ML-r²SCAN gives Hf₈NiAg₇ [P2] an electrical resistivity at 300 K of 56 uOhm cm. ML-r²SCAN predicts that Mg₈U₃AlN₆ [C2/m] has an electrical resistivity at 300 K of 50 uOhm cm. ML-PBEsol with spin–orbit coupling gives ZrRuP [F4̄3m] an electrical resistivity at 300 K of 95 uOhm cm. ML-r²SCAN predicts that Cs₃Bi₁₁C₂₃ [R3] has an electrical resistivity at 300 K of 32 uOhm cm. ML-PBEsol with spin–orbit coupling gives WAl [P4/nmm] an electrical resistivity at 300 K of 18 uOhm cm. ML-r²SCAN gives Pt₃ZnCd₂ [Cmmm] an electrical resistivity at 300 K of 3.9 uOhm cm. ML-r²SCAN predicts that MgZnSb [F4̄3m] has an electrical resistivity at 300 K of 23 uOhm cm. ML-PBEsol with spin–orbit coupling gives AgSbSe₂ [I4₁/amd] an electrical resistivity at 300 K of 58 uOhm cm. ML-r²SCAN predicts that Ti₇MoC₈ [Fm3̄m] has an electrical resistivity at 300 K of 27 uOhm cm. ML-r²SCAN predicts that La₂MnSi₂ [P4/mbm] has an electrical resistivity at 300 K of 122 uOhm cm. ML-r²SCAN predicts that Ta₅Cr₂C₅ [I4/mmm] has an electrical resistivity at 300 K of 39 uOhm cm. ML-r²SCAN predicts that Sc₄GeTe₃ [P4/mmm] has an electrical resistivity at 300 K of 38 uOhm cm. ML-r²SCAN gives IrZn₆ [Fm3̄m] an electrical resistivity at 300 K of 22 uOhm cm. ML-PBEsol with spin–orbit coupling predicts that HfN [Fm-3m] has an electrical resistivity at 300 K of 12 uOhm cm. ML-r²SCAN gives Ta2Ru4SnGe [I41/amd] an electrical resistivity at 300 K of 57 uOhm cm. ML-PBEsol with spin–orbit coupling gives Pt₂CuIn [P4/mmm] an electrical resistivity at 300 K of 9 uOhm cm.